ML-r2SCAN+rVV10 predicts that Im-3m Li(110) on P42/mnm TiO2(110) (remark: this method failed a lab check) has a work of separation of 2.25 J/m².
ML-r²SCAN gives Li2HfWO6 [Pc] an energy of formation of -2.79 eV/atom.
ML-r2SCAN+rVV10 gives cubic Cs2SnCl6(110) on rhombohedral Ni3S2(10-11), coincidence cell 2 (remark: this method failed a lab check) a work of separation of 0.36 J/m².
ML-HSE06+SOC gives the In0.1875Al0.4375Ga0.375As0.375Sb0.625/Al0.3125Ga0.6875As0.6875Sb0.3125 heterojunction, (001) orientation, at the in-plane lattice constant of InP (remark: this method failed a lab check) an electron barrier from the first layer into the second of -0.26 eV.
ML-r2SCAN+rVV10 with HSE06 band edges predicts that Ag on Cd's site in HgCd3Te4 [P-4m2] (remark: further charges may be stable) has a transition level above valence band (0/-1) of 0.05 eV.
ML-r²SCAN predicts that MgTi4Zn5 [P4/mmm] has an energy of formation of -0.20 eV/atom.
ML-r²SCAN gives Zr3Co2PtZn3 [P-62m] a bulk modulus of 142 GPa.
ML-r²SCAN predicts that Ga4O5 [R-3m] has a mean lattice thermal conductivity with one isotope of each element at 300 K by the Boltzmann equation in r2SCAN of 8.3 W/(m K).
ML-RPBE gives the (111) face of fcc Pd an adsorption energy of O by RPBE of 1.37 eV.
ML-r2SCAN+rVV10 gives ML GeSe/TiTe2 a unrelaxed work of separation of 0.33 J/m².
ML-r2SCAN+rVV10 gives C6H13Cl2NSr5 [P21] an estimated band gap of 3.60 eV.
ML-r2SCAN+rVV10 gives non-crystalline Ta2O5-Al2O3-MgO (molar ratio 80.8:11.5:7.7) (remark: a learned potential made the glass) a density of 7.07 g/cm³.